Estimates, from a fitted model

Columns: ML-estimated band gap [eV]; ML-estimated thermal conductivity κ [W m⁻¹ K⁻¹]; ML-estimated Debye temperature θ_D [kelvin]; ML-estimated Young's modulus [gigapascals]; ML-estimated zero-frequency dielectric constant
Na₀.₉₆K₀.₀₄N₃ (sodium potassium nitride): 5.05 2.97 328 29.7 5.3
Ca₂MoO₅ (calcium molybdenum oxide): 3.64 2.94 409 90 10.0
Pb₃Ag₃Se₄Cl₇: 2.03 0.348 147 27.7 20.7
NaLa₇Se₁₁ (sodium lanthanum selenide) (#64): 2.10 1.04 236 75 20.5
CsGeF₃: 5.20 0.93 162 18.7 7.7
GdSeS: 1.44 1.66 263 90 18.2
K8SiSe6 (Pmn21): 2.67 0.79 180 20.4 7.5
Ca₀.₂Sr₀.₈Cd₂P₂ (calcium strontium cadmium phosphide): 1.45 2.66 294 88 19.4
Eu2O11SeCl2: 3.39 2.01 264 53 8.1
Na2SrSiS4: 4.33 1.53 298 45.4 10.3
AlAs₀.₇₅P₀.₂₅: 2.13 27.5 412 110 10.1
HfCl3H: 4.62 1.99 158 20.4 6.0
Cs₄HgSe₃.₉₈Te₀.₀₂HO₀.₅: 1.75 0.343 114 17.4 8.8
K₂WS₄ (potassium tungsten sulfide): 2.51 1.31 168 17.9 8.2
NaLaHgSe₃ (sodium lanthanum mercury selenide): 2.23 0.64 175 43.7 16.3
FeBi₂O₆: 1.15 5.8 357 154 22.6
Li₁.₉Ba₀.₁Ga₂SiSe₆: 3.07 1.33 243 48.4 9.2
MgRh₂Se₄ (magnesium rhodium selenide): 1.09 3.83 242 74 13.0
CsZn₂Br₅ (cesium zinc bromide) (#140): 4.86 0.52 131 17.9 6.7
AgGa0.9In0.1Se2: 1.72 0.77 197 47.2 9.8
Pb₀.₉Ag₀.₁Se (lead silver selenide): 0.39 0.57 159 53 123
MoPd2O5: 1.90 5.2 277 61 8.9
Sr₃.₂₃Tm₀.₇₇Sb₃ (strontium thulium antimonide): 0.85 1.09 213 58 17.0
Rb₁.₂Cs₀.₈Re₂S₅ (rubidium cesium rhenium sulfide): 1.29 1.02 157 29.3 9.9